Estimates, from a fitted model

# ML-estimated compression modulus [GPa]; ML-estimated atomic volume [Å³]; ML-estimated Young's modulus [GPa]; ML-estimated Debye temperature [K]; ML-estimated thermal conductivity [W/(m K)]
La5O2Cl9 (P-1, #2) 49 25 53 236 1.5
Yb2Re7Si6B3 230 13.9 300 379 9
Te4Bi2Ni 36 29 50 159 1.2
P63/mmc K0.99Rb0.01Pb2 23 35 22 119 9
Na6Li3Cr2Zn3F21 56 11.7 66 410 1.4
CaH4SeO6 40 10.9 44 357 1.4
Na0.8Li0.2 7.5 35 5.5 175 90
Sr4CrO4 79 18.1 110 347 1.9
Al19.9V2Cd0.3 (Fd-3m, #227) 90 16.6 130 433 16
SbPdAu (F-43m, #216) 130 18.7 77 177 16
Fe2ReSO6 80 12.8 90 344 3.3
ordered HfSn0.5Ge0.5 130 20 150 263 12
FeHfSb (F-43m, #216) 130 18.8 160 294 12
C0.9975O0.0025 440 5.7 1100 2205 1800
B13O2 230 7.3 490 1386 90
Nb2Ag 160 17.5 150 291 34
SnTe2 29 31 37 153 1.7
SbAuCl6 10 29 13 122 0.8
Na2CrSiO6 44 13.0 60 421 2.7
Se15Si4 14 28 20 157 1.8
Rb2MgSn (P6_3/mmc, #194) 15 42 18 153 1.1
YBBr 44 20 71 275 10
TiSeS4 24 22 37 235 2.2
Na3InO3 58 14.9 70 375 3.7
Zr3Si2O10 220 11.1 270 682 10
Ag3AsO3 46 14.9 33 175 0.68
TlHg5F11 72 15.2 39 165 0.71
V2GaC 190 12.0 280 592 31
GaH3 (R-3c, #167) 10 12.8 23 273 5.5
Cs2MnCl4 18 32 22 171 0.8
Ce2HfZrGe2Au3 100 21 120 214 1.6
Zr3GeC2 180 15.0 280 560 27